## amorphous Al2O3 with a crystalline Ni3Ti metal gate, with 7 interfacial O atoms per nm²
ML-r2SCAN results
remark: a learned potential made the glass; this method failed a lab check
effective gate work function φ_m,eff: 4.8 eV

## amorphous Al2O3 with a crystalline CuIr metal gate
ML-r2SCAN results
remark: a learned potential made the glass; this method failed a lab check
effective gate work function φ_m,eff: 5.1 eV

## amorphous SiO2 with a crystalline TiZrN2 metal gate
ML-r2SCAN results
remark: a learned potential made the glass; this method failed a lab check
effective gate work function φ_m,eff: 3.3 eV

## amorphous HfO2 with a WMo metal gate
ML-r2SCAN results
remark: a learned potential made the glass; this method failed a lab check
effective gate work function φ_m,eff: 3.9 eV

## amorphous HfO2 with a W3Ta metal gate, with 2 interfacial O atoms per nm²
ML-r2SCAN results
remark: a learned potential made the glass; this method failed a lab check
effective gate work function φ_m,eff: 4.0 eV

## amorphous ZrO2 with a crystalline W3HfC4 metal gate, with 7 interfacial O atoms per nm²
ML-r2SCAN results
remark: a learned potential made the glass; this method failed a lab check
effective gate work function φ_m,eff: 4.0 eV

## amorphous HfO2 with a crystalline Ti3Mo metal gate
ML-r2SCAN results
remark: a learned potential made the glass; this method failed a lab check
effective gate work function φ_m,eff: 3.6 eV

## amorphous HfO2 with a Pt3Au metal gate
ML-r2SCAN results
remark: a learned potential made the glass; this method failed a lab check
effective gate work function φ_m,eff: 5.1 eV

## amorphous Al2O3 with a BaNb metal gate
ML-r2SCAN results
remark: a learned potential made the glass; this method failed a lab check
effective gate work function φ_m,eff: 3.2 eV

## amorphous ZrO2 with a largely disordered Mn3Ni metal gate
ML-r2SCAN results
remark: a learned potential made the glass; this method failed a lab check
effective gate work function φ_m,eff: 4.2 eV

## AlRh on amorphous ZrO2
ML-r2SCAN results
remark: a learned potential made the glass; this method failed a lab check
effective gate work function φ_m,eff: 4.1 eV

## amorphous ZrO2 with a CoSn metal gate
ML-r2SCAN results
remark: a learned potential made the glass; this method failed a lab check
effective gate work function φ_m,eff: 4.3 eV